Values estimated by a neural network (not simulated directly).

We ran ML-DD-RSH-CAM on a substitutional aluminum impurity at the hafnium site in HfSnSi₂O₇ [C2, monoclinic] (remark: further charges may be stable) and found that its acceptor ionization energy (−1/0) is 1.36 eV.
We ran ML-r²SCAN on amorphous SiO₂/HfO₂ with a mixed-oxide dipole layer (75% Cs, 25% La) (remark: a learned potential made the glass; this method failed a lab check; the HfO2 is largely crystalline) and found that its ΔVt is -1.866 V.